Machine-learning estimates, not calculations

Compound; Theory; Remark; Ideal work of separation [J/m2]
tetragonal TaP (001) on top of tetragonal NbTe4 (100); estimated r2SCAN+rVV10; -; 2.3
CrB-type NiB (010) on top of hexagonal Ti2GaC (0001); estimated r2SCAN+rVV10; -; 4.7
I-42d CdSnP2(100) on Fm-3m BaO(100); estimated r2SCAN+rVV10; -; 0.3
Ca (001) deposited on MoSi2 (001) (molybdenum disilicide type); estimated r2SCAN+rVV10; this method has passed no lab check, and failed one on pairs that react; 2.5
Cmcm SrSn(111) on P63/mmc Dy(10-10); estimated r2SCAN+rVV10; -; 1.4
cubic Ba3SnO (110) on top of hexagonal MoTe2 (0001); estimated r2SCAN+rVV10; this method failed a lab check: work of separation; 0.6
P63/mmc ScTe(10-13) on P-6m2 MoP(0001); estimated r2SCAN+rVV10; -; 3
Pd (111) deposited on O-ended PtCoO2 (0001) (delafossite type); estimated r2SCAN+rVV10; this method has passed no lab check, and failed one on pairs that react; 2.9
orthorhombic Au2O3 (010) on top of monoclinic YTaO4 (010); estimated r2SCAN+rVV10; -; 1.4
D8m W5Si3 (100) on top of β-CdUO4 (010); estimated r2SCAN+rVV10; this method failed a lab check: work of separation; 1.8
H-phase Ti2AlN (0001) on top of orthorhombic Ca3VN3 (010); estimated r2SCAN+rVV10; this method failed a lab check: work of separation; 2.1
C2/m HgCdO2(11-1) on P42/mnm MnF2(110); estimated r2SCAN+rVV10; -; 0.7
rhombohedral BaNiF6 (10-10) on top of SiO2 (001) (P4_12_12); estimated r2SCAN+rVV10; -; 1.2
ζ-Fe2N-type W2C (101) on top of wurtzite-stannite Cu2ZnSiS4 (010); estimated r2SCAN+rVV10; this method failed a lab check: work of separation; 2
cubic TiN (100) on top of cubic RuSi (100); estimated r2SCAN+rVV10; this method failed a lab check: work of separation; 2.3
trigonal IrGe4 (0001) on top of CsCl-type VTc (110); estimated r2SCAN+rVV10; -; 3.8
rhombohedral Ti5Al2C3 (0001) on top of scheelite-type CaZnF4 (101); estimated r2SCAN+rVV10; this method failed a lab check: work of separation; 3
P63/mmc MnTe(0001) on R-3m Sr2NBr(0001); estimated r2SCAN+rVV10; -; 1
body-centered cubic K (111) on top of rhombohedral YOF (0001); estimated r2SCAN+rVV10; this method failed a lab check: work of separation; 0.4
Cmc21 WP2(010) on Immm LiC(101); estimated r2SCAN+rVV10; this method failed a lab check: work of separation; 0.4
Cmcm Zr3AlN(021) on Pm-3m YZn(110); estimated r2SCAN+rVV10; -; 2.8
hexagonal Cd (10-11) on top of tetragonal CdSnAs2 (110); estimated r2SCAN+rVV10; this method failed a lab check: work of separation; 1.1
trigonal Ni2In3 (0001) on top of tetragonal TaO2 (110); estimated r2SCAN+rVV10; -; 1.2
cubic MgPd (111) on top of monoclinic PaOBr3 (10-1); estimated r2SCAN+rVV10; this method failed a lab check: work of separation; 0.5